{"formula": "BaZrNb2O8", "sg": "C2/m, No. 12", "xc": "ML-r2SCAN", "electron effective mass for density of states calculations [m₀]": 1.88}
{"formula": "CaAgLaSe3", "sg": "P2_1/m, No. 11", "xc": "ML-r2SCAN", "electron effective mass for density of states calculations [m₀]": 0.59}
{"formula": "RbPS2F2", "sg": "Pnma, No. 62", "xc": "ML-r2SCAN", "electron effective mass for density of states calculations [m₀]": 2.47}
{"formula": "InFeCo3F12", "sg": "Fm-3m, No. 225", "xc": "ML-r2SCAN+U", "electron effective mass for density of states calculations [m₀]": 17.1}
{"formula": "TlBi2Br7", "sg": "P-1, No. 2", "xc": "ML-r2SCAN+rVV10", "electron effective mass for density of states calculations [m₀]": 1.67}
{"formula": "Na2PbCeS4", "sg": "P2/m, No. 10", "xc": "ML-r2SCAN", "electron effective mass for density of states calculations [m₀]": 24.9}
{"formula": "Na3La2CeTe6", "sg": "C2/m, No. 12", "xc": "ML-r2SCAN", "electron effective mass for density of states calculations [m₀]": 6.1}
{"formula": "Ba2Hg3CaMg2Si4O16", "sg": "Pm, No. 6", "xc": "ML-r2SCAN", "electron effective mass for density of states calculations [m₀]": 0.52}
{"formula": "ScHF2", "sg": "P6_3/mmc, No. 194", "xc": "ML-r2SCAN+rVV10", "electron effective mass for density of states calculations [m₀]": 12.0}
{"formula": "BaMgSbF", "sg": "P4/nmm, No. 129", "xc": "ML-r2SCAN", "electron effective mass for density of states calculations [m₀]": 0.51}
{"formula": "Hf(NO3)4", "sg": "P21/c", "xc": "ML-r2SCAN+rVV10", "electron effective mass for density of states calculations [m₀]": 5.9}
{"formula": "Ag2ZnOF4", "sg": "Cc, No. 9", "xc": "ML-r2SCAN+U", "electron effective mass for density of states calculations [m₀]": 9.5}
{"formula": "K2CdCuF6", "sg": "Fm-3m, No. 225", "xc": "ML-r2SCAN", "electron effective mass for density of states calculations [m₀]": 7.3}
{"formula": "C12H12I3N2As", "sg": "P-1, No. 2", "xc": "ML-r2SCAN+rVV10", "electron effective mass for density of states calculations [m₀]": 4.1}
{"formula": "LiH4F5", "sg": "I41/a", "xc": "ML-r2SCAN", "electron effective mass for density of states calculations [m₀]": 0.66}
{"formula": "Ga9PoRuBr6Cl21", "sg": "P21/c", "xc": "ML-r2SCAN+rVV10", "electron effective mass for density of states calculations [m₀]": 8.3}